Estimates, from a fitted model

Columns: ML-estimated fundamental gap [eV]; ML-estimated compression modulus [GPa]; ML-estimated melting temperature [kelvin]
Cu3In3Ti5Ge3Se16 | 0.74, 47.3, 1089
Cl0.3O0.7 (space group Im-3m) | 4.41, 10.8, 238
MnSrSi2O6 | 5.12, 93, 1517
SnNa2Se3 | 2.27, 21.6, 868
CuAl0.6Ga0.4Te2 (space group I-42d) | 1.61, 52, 1162
In4Sr5Te4S7 (space group Imm2) | 2.13, 39.9, 1234
RbBaB4.75Sc0.25O9 | 4.91, 40.0, 1259
Rb0.1K0.9TcO4 | 3.57, 21.0, 803
Tb1.43Y0.57O2S | 4.36, 121, 2368
Cs3Sm1.2Sc0.8Cl9 | 5.56, 19.2, 1116
C6H4ClO0.1N0.9 | 1.82, 11.6, 541
Al2Ca3As4 | 1.59, 54, 1655
Hg5ZnS2I6Br2 | 2.42, 18.7, 650
Ba3S4 | 2.55, 39.6, 1539
BiGa2RbO4 | 2.88, 62, 1323
Pb0.9978Ca0.0022Se | 0.24, 52, 1345